Surrogate-model predictions for real and hypothetical materials.

According to ML-r2SCAN, the (110) surface of LuGaO3 (space group Pcca) has an ionization energy of 6.37 eV.

At the ML-r2SCAN+rVV10 level, a Re1 S4 V1(100) slab (space group #62) shows an ionization energy of 5.65 eV.

At the ML-r2SCAN+rVV10 level, a Cl2 O3 Te2(001) slab (space group #2) shows an ionization energy of 7.69 eV.

According to ML-r2SCAN+rVV10, an Al1 As3 O6(001) slab (space group #4) has an ionization energy of 6.12 eV.

According to ML-r2SCAN, an As3 Bi2 O12 Sb3(2-10) slab (space group #2) has an ionization energy of 5.64 eV.

At the ML-r2SCAN+rVV10 level, a Cl1 I1 Pb1(101) slab (space group #62) shows an ionization energy of 6.68 eV.

According to ML-r2SCAN+rVV10, a NaCl·2H2O(110) slab (space group #14) has an ionization energy of 6.96 eV.

At the ML-r2SCAN level, a Ga1 In1 O4 Zn1(010) slab (space group #63) shows an ionization energy of 7.08 eV.

At the ML-r2SCAN level, an As1 Ca1 Hg1 K2 Sb1(110) slab (space group #26) shows an ionization energy of 2.71 eV.

According to ML-r2SCAN+rVV10, a H1 O7 Rb1 S2(001) slab (space group #2) has an ionization energy of 7.87 eV.

At the ML-r2SCAN level, a Cd1 P2 Sr2(130) slab (space group #36) shows an ionization energy of 3.31 eV.

At the ML-r2SCAN level, a La1 Se2 Tl1(0001) slab (space group #166) shows an ionization energy of 4.59 eV.

At the ML-r2SCAN level, a Cd1 Mg26 O27(110) slab (space group #216) shows an ionization energy of 5.22 eV.

According to ML-r2SCAN+U, a B2 Li1 Ni2 O10 Sc3(201) slab (space group #55) has an ionization energy of 5.40 eV.

At the ML-r2SCAN+rVV10 level, a Nb1 O12 P2 S1 Y1(010) slab (space group #9) shows an ionization energy of 7.92 eV.

At the ML-r2SCAN level, an Al2 B1 C1 N1 O1(10-10) slab (space group #186) shows an ionization energy of 4.85 eV.

At the ML-r2SCAN level, the (11-1) surface of YbP5O14 (space group C2/c) shows an ionization energy of 8.39 eV.

According to ML-r2SCAN, an O4 Sn3(110) slab (space group #55) has an ionization energy of 5.22 eV.

According to ML-r2SCAN, the (010) surface of MgSeO4 (space group Cmce) has an ionization energy of 8.63 eV.

According to ML-r2SCAN+U, a Mn2 N12 O8 Pd1 Si18(001) slab (space group #19) has an ionization energy of 5.45 eV.

At the ML-r2SCAN+rVV10 level, a Ga1 S3 Si1(11-22) slab (space group #162) shows an ionization energy of 6.24 eV.

At the ML-r2SCAN level, a H4 O12 Sn5(001) slab (space group #15) shows an ionization energy of 7.47 eV.

At the ML-r2SCAN+rVV10 level, an Al1 Si1 Te3(10-10) slab (space group #162) shows an ionization energy of 5.47 eV.

According to ML-r2SCAN, an O8 Pt3 Si1(20-1) slab (space group #12) has an ionization energy of 6.96 eV.

According to ML-r2SCAN, an Ag2 Mn1 S4 Si1(010) slab (space group #31) has an ionization energy of 5.58 eV.

At the ML-r2SCAN level, a Ga3 O7 V1(100) slab (space group #5) shows an ionization energy of 7.83 eV.

At the ML-r2SCAN level, a N2 Na1 Nb1 O6(001) slab (space group #5) shows an ionization energy of 6.51 eV.

At the ML-r2SCAN+U level, a Ba1 La2 O5 V1(112) slab (space group #71) shows an ionization energy of 2.62 eV.

According to ML-r2SCAN+U, a Ni1 O6 W1 Y1(110) slab (space group #33) has an ionization energy of 6.44 eV.

According to ML-r2SCAN, the (001) surface of Sr2OTe (space group P4/nmm) has an ionization energy of 4.40 eV.

According to ML-r2SCAN+U, a Cr7 Mn1 Nd8 O24(-111) slab (space group #2) (remark: 4f levels left out) has an ionization energy of 4.96 eV.

According to ML-r2SCAN+rVV10, a Sn1 Te4 Tl2 Zn1(100) slab (space group #121) has an ionization energy of 5.42 eV.